Tl4Ca3F10 in I4/mmm was studied in ML-r²SCAN, where its static dielectric constant equals 21. TiCdIn4As2P4 in P2, No. 3 was studied in ML-r²SCAN, where its static dielectric constant equals 15.